ML-DFT-r2SCAN gives TbRuSi₂ [No. 71] a density of states at the Fermi level of 0.406 per eV per atom.
ML-DFT-r2SCAN predicts that Mg2Co2Ir2Rh5W [Imma] has a density of states at the Fermi level of 0.668 per eV per atom.
ML-DFT-r2SCAN predicts that VRu₁₂Co₃ [No. 123] has a density of states at the Fermi level of 1.01 per eV per atom.
ML-r²SCAN+rVV10 gives K2TlTeS [P21/m] a density of states at the Fermi level of 0.117 per eV per atom.
ML-DFT-r2SCAN gives Ca6RhAl2 [Immm] a density of states at the Fermi level of 0.652 per eV per atom.
ML-DFT-r2SCAN predicts that Hf₂AuV₅ [No. 139] has a density of states at the Fermi level of 0.79 per eV per atom.
ML-DFT-r2SCAN predicts that La₃Ga₃Al [No. 12] has a density of states at the Fermi level of 0.533 per eV per atom.
ML-DFT-r2SCAN gives Ho₂NiSi₃ [No. 69] a density of states at the Fermi level of 0.425 per eV per atom.